Task: estimate the ML-DFT-r2SCAN result for Zn2Co2Ni3IrPt [C2/m].
Answer: fraction of incident sunlight absorbed by an opaque specimen 32.1 %

Q: What does ML-r2SCAN+rVV10 give for SrCo2As2 [#139]?
A: The elastic modulus (E) is 112 GPa.

Task: estimate the ML-DFT-r2SCAN result for BaSn2B6Rh6 [#36].
Answer: smallest principal plasma frequency 1.30 eV

Q: What does ML-DFT-r2SCAN give for Lu3Cu4S8 [#12]?
A: The electrical resistivity times electron mean free path (ρ·λ) for transport along the best axis is 24.1 ×10⁻¹⁶ Ω m².

Q: What does ML-DFT-r2SCAN give for Ti8Al2Si [#12]?
A: The ratio of absorption cross-section to particle volume for a small sphere suspended in water at wavelengths of 400 to 700 nm is 13.6 μm²/μm³.

Task: estimate the ML-DFT-r2SCAN result for CaIrAuSi2 [#119].
Answer: imaginary part of the dielectric function at 633 nm 10.3

Q: What does ML-r2SCAN+rVV10 give for Cu2YMn4 [#121]?
A: The specific heat c_v at 298 K is 0.376 kJ/(kg K).

Q: What does ML-DFT-r2SCAN give for YTe9Zn3 [#12]?
A: The real relative permittivity (n² − k²) at 633 nm is 3.8.